1. Cu(110) contact on AgCuS(110): ML-r²SCAN+rVV10 with HSE06 band edges (remark: this method failed a lab check) φBn 0.60 eV
2. TaS2(0001) contact on hexagonal Si3N4(10-10): ML-r²SCAN+rVV10 with HSE06 band edges (remark: this method failed a lab check) φBn 4.50 eV
3. ScAl3(110) contact on ZrGeO4(001): ML-r²SCAN+rVV10 with HSE06 band edges (remark: this method failed a lab check) φBn 1.02 eV
4. ScPt3(110) contact on NaBr(100): ML-r²SCAN+rVV10 with HSE06 band edges (remark: this method failed a lab check) φBn 1.95 eV
5. Ni5Ge3(001) contact on AgInSe2(101): ML-r²SCAN+rVV10 with HSE06 band edges (remark: this method failed a lab check) φBn 0.00 eV
6. PrHg(100) contact on BaBr2(100): ML-r²SCAN+rVV10 with HSE06 band edges (remark: this method failed a lab check; 4f levels left out) φBn 0.87 eV
7. I4/mcm CoSn2(110) on P21/m In6S7(100): ML-r²SCAN+rVV10 with HSE06 band edges (remark: this method failed a lab check) φBn 0.32 eV
8. P63/mmc WB2(0001) on Pna21 ZnGeN2(010): ML-r²SCAN+rVV10 with HSE06 band edges (remark: this method failed a lab check) φBn 0.89 eV
9. ScPd3(100) contact on trigonal La2O3(01-11): ML-r²SCAN+rVV10 with HSE06 band edges (remark: this method failed a lab check) φBn 1.87 eV
10. Ti2N(111) contact on ZnTe(110): ML-r²SCAN+rVV10 with HSE06 band edges (remark: this method failed a lab check) φBn 0.72 eV
11. YbHg(110) contact on AlNbO4(110): ML-r²SCAN+rVV10 with HSE06 band edges (remark: this method failed a lab check) φBn 0.51 eV
12. NiSi(001) contact on SnO2(100): ML-r²SCAN+rVV10 with HSE06 band edges (remark: this method failed a lab check) φBn -0.39 eV
13. Al(100) contact on LaFeO3(100): ML-r²SCAN+rVV10 with HSE06 band edges (remark: this method failed a lab check) φBn 0.93 eV
14. YPt2(110) contact on La4Ti3O12(0001): ML-r²SCAN+rVV10 with HSE06 band edges (remark: this method failed a lab check) φBn 0.51 eV
15. Bi(01-12) contact on CdSnP2(110): ML-r²SCAN+rVV10 with HSE06 band edges (remark: this method failed a lab check) φBn 0.45 eV
16. NiB(010) contact on Ba3As14(010): ML-r²SCAN+rVV10 with HSE06 band edges (remark: this method failed a lab check) φBn 0.89 eV
17. R-3m Bi(01-12) on Pbcn AlTaO4(001): ML-r²SCAN+rVV10 with HSE06 band edges (remark: this method failed a lab check) φBn 0.59 eV
18. Pd(100) contact on KLaO2(10-14): ML-r²SCAN+rVV10 with HSE06 band edges (remark: this method failed a lab check) φBn 2.72 eV
19. YAg(110) contact on Hf2N2S(01-11): ML-r²SCAN+rVV10 with HSE06 band edges (remark: this method failed a lab check) φBn 0.08 eV
20. Hf3AlN(001) contact on CaSc2O4(100): ML-r²SCAN+rVV10 with HSE06 band edges (remark: this method failed a lab check) φBn 1.14 eV
21. TaAs2(20-1) contact on MoSe2(0001): ML-r²SCAN+rVV10 with HSE06 band edges (remark: this method failed a lab check) φBn 0.89 eV
22. PdCoO2(01-12) contact on SrTa2O6(001): ML-r²SCAN+rVV10 with HSE06 band edges (remark: this method failed a lab check) φBn 1.50 eV
23. P-3m1 HfTe2(0001) on Fm-3m K2Pt(111): ML-r²SCAN+rVV10 with HSE06 band edges (remark: this method failed a lab check) φBn 1.70 eV
24. YSb(100) contact on MgWO4(010): ML-r²SCAN+rVV10 with HSE06 band edges (remark: this method failed a lab check) φBn 0.39 eV
25. Fm-3m Al(100) on I-42d CdSiAs2(110): ML-r²SCAN+rVV10 with HSE06 band edges (remark: this method failed a lab check) φBn 0.56 eV
26. Ti2GaC(0001) contact on KN3(100): ML-r²SCAN+rVV10 with HSE06 band edges (remark: this method failed a lab check) φBn 1.87 eV
27. MoP2(010) contact on BP(100): ML-r²SCAN+rVV10 with HSE06 band edges (remark: this method failed a lab check) φBn 1.14 eV
28. WP2(010) contact on SiC2N4(111): ML-r²SCAN+rVV10 with HSE06 band edges (remark: this method failed a lab check) φBn 3.07 eV
29. P63/mmc Ti2GaN(10-10) on R-3m Sb2Te3(0001): ML-r²SCAN+rVV10 with HSE06 band edges (remark: this method failed a lab check) φBn -0.30 eV
30. Ti5Si4(001) contact on PbS(100): ML-r²SCAN+rVV10 with HSE06 band edges (remark: this method failed a lab check) φBn -0.05 eV
31. WSi2(001) contact on NaMgF3(010): ML-r²SCAN+rVV10 with HSE06 band edges (remark: this method failed a lab check) φBn 3.09 eV
32. R-3m Bi3Se4(0001) on Pmn21 Cu2CdSiSe4(010): ML-r²SCAN+rVV10 with HSE06 band edges (remark: this method failed a lab check) φBn 0.65 eV